Provenance: each value below was estimated by a machine-learned model emulating the named method, and none was calculated or measured. Some random noise has been added.

Turning to an interface between Sn and Si(111) containing a single Bi atom replacing Si (remark: an idealized interface), the ML-r2SCAN dopant segregation energy (best interface site relative to the semiconductor interior, negative if the interface is preferred) amounts to -1.2 eV.
When the nearest-neighbour pair of the S adatom and an added Cu atom on top of the layer in monolayer MoSe2 is treated with ML-HSE06, the neutral-state binding energy is 1.65 eV.
For an extra Ni atom between lattice sites and Bi substituting for Ge on neighbouring sites in Ge (Fd-3m), the ML-HSE06 defect binding energy (pair and separate parts all uncharged, positive means bound) is 0.6 eV.
Based on ML-HSE06, the capture energy (drop in energy on adding one neutral interstitial to the neutral cluster) for Si (Fd-3m) containing the Cl_i defect attached to a vacancy decorated with two Ga on adjacent substitutional sites is estimated at 4.58 eV.
Note on Cd(0001) bonded to rhenium diboride-type ReB2(10-10) with 2.8 P atoms per square nanometre in between (remark: this method has passed no lab check, and failed one on pairs that react): relaxed adhesion energy (work per area to split the interface, minimized over which surface keeps the impurity) with ML-r2SCAN+rVV10 is 1.72 J/m2.
[ML-r2SCAN] The bulk-to-interface transfer energy (dopant energy at the best interface site minus that in the semiconductor) for the Cr_i defect placed at the WGe2-on-Si(001) interface (remark: an idealized interface) is about -2.1 eV.
The table lists the ML-HSE06 binding energy (drop in energy from two distant neutral defects to one neutral pair) for the first-neighbour pair formed by La substituting for Te and the Te monovacancy in monolayer MoTe2 as about -0.1 eV.
For a system consisting of the Li interstitial next to the Au-on-Ge substitution in Ge (Fd-3m) (remark: all defects neutral), the ML-HSE06 defect-defect binding energy is 1.0 eV.
For the Ga-on-W substitution and a single C adatom on neighbouring sites in monolayer WSe2, we find the ML-HSE06 pair binding energy (energy of the isolated neutral defects minus that of the neutral pair) to be 2.3 eV.
ML-HSE06 | the nearest-neighbour configuration of a single H interstitial and one Hf atom in an interstitial position in La2O3 (remark: all defects neutral) | defect-defect binding energy | 1.5 eV
